Rough figures, taken from calculations and perturbed at random

approximate HSE gives a defect pair of aluminum at the silicon position and hafnium at the silicon position in quartz (SiO₂) [No. 154] a binding energy (positive = bound) for Al(Si)⁻ + Hf(Si)⁰ -> (Al(Si)–Hf(Si))⁻ of 0.05 eV.
approximate HSE predicts that Ga on Al's site next to interstitial Cu in alpha-Al2O3 [R-3c] (remark: the host may rearrange around Ga_Al–Cu_i(-1); the host may rearrange around Cu_i(-1)) has a binding energy (positive = bound) for Ga(Al)⁰ + Cuᵢ⁻ -> (Ga(Al)–Cuᵢ)⁻ of 1.48 eV.
approximate HSE gives Be on Si's site next to F on C's site in 4H-SiC [P63mc] a binding energy (positive = bound) for Be(Si)²⁻ + F(C)³⁺ -> (Be(Si)–F(C))⁺ of 4.56 eV.
approximate HSE predicts that a defect pair of carbon at the oxygen position and tantalum at the hafnium position in HfO₂ [No. 29] has a binding energy (positive = bound) for C(O)²⁻ + Ta(Hf)⁻ -> (C(O)–Ta(Hf))³⁻ of 0.18 eV.
approximate HSE predicts that a defect pair of lanthanum at the hafnium position and tantalum at the hafnium position in HfZrO₄ [No. 7] (alloy with ordered site occupancy) (remark: some electrons of La_Hf–Ta_Hf(-4) may be the host's own; some electrons of Ta_Hf(-3) may be the host's own) has a binding energy (positive = bound) for La(Hf)⁻ + Ta(Hf)³⁻ -> (La(Hf)–Ta(Hf))⁴⁻ of -0.03 eV.
approximate HSE gives a defect pair of indium at the gallium position and a vacancy on the gallium sublattice in zinc-blende GaAs [No. 216] (remark: In_Ga–v_Ga can rearrange into a lower defect; v_Ga can rearrange into a lower defect) a binding energy (positive = bound) for neutral pair from neutral constituents of 0.63 eV.
approximate HSE gives a defect pair of a boron substitutional and carbon in an interstitial position in diamond cubic Si [No. 227] a binding energy (positive = bound) for B(Si)⁻ + Cᵢ⁺ + h⁺ -> (B(Si)–Cᵢ)⁺ of 2.04 eV.